Machine-learning estimates, not calculations

* NbSi2(0001)/NbIr(101) stack: estimated r²SCAN+rVV10 separation work 4.69 J m⁻²
* Im-3m Mo(100) on P4/nmm ZrS(001): estimated r²SCAN+rVV10 separation work 2.57 J m⁻²
* P63/mmc MoS2(0001) on Pnma SnSe(100): estimated r²SCAN+rVV10 separation work 0.36 J m⁻²
* TaN(11-20) [P-62m]/GdAlO3(001) stack: estimated r²SCAN+rVV10 (remark: this method failed a lab check: work of separation) separation work 1.73 J m⁻²
* P63/mmc Pm(0001) on C2/m As2Te3(001): estimated r²SCAN+rVV10 (remark: this method failed a lab check: work of separation) separation work 2.6 J m⁻²
* I4/mmm WSi2(001) on P6/mmm LaZn5(11-21): estimated r²SCAN+rVV10 separation work 2.63 J m⁻²
* Be(0001) deposited on YB-ended YB2(11−21) (aluminium diboride type): estimated r²SCAN+rVV10 (remark: this method has passed no lab check, and failed one on pairs that react) ideal work of separation (W_sep) 2.93 J m⁻²
* Fe(100)/YMg(111) stack: estimated r²SCAN+rVV10 separation work 2.88 J m⁻²
* MoSi2(001)/FeSi(100) stack: estimated r²SCAN+rVV10 (remark: this method failed a lab check: work of separation) separation work 4.52 J m⁻²
* NbPd3(112)/Mo2GaC(0001) stack: estimated r²SCAN+rVV10 separation work 4.7 J m⁻²
* CuAu3(110)/Cu6Sn5(100) stack: estimated r²SCAN+rVV10 separation work 2.47 J m⁻²
* MoP(10-10)/Co2MnSn(100) stack: estimated r²SCAN+rVV10 separation work 3.98 J m⁻²